Estimates for ideal, clean interfaces

compound; functional; remark; result
I4/mcm Mo5Ge3(110) on Fm-3m HoN(100); ML-predicted r2SCAN+rVV10; this method failed a lab check: work of separation; ideal work of separation (W_sep) 2.52 J/m2
Cu3Au(111) on LiYF4(101) (scheelite structure); ML-predicted r2SCAN+rVV10; this method failed a lab check: a work of adhesion's change between two substrates; separation work 0.45 J/m2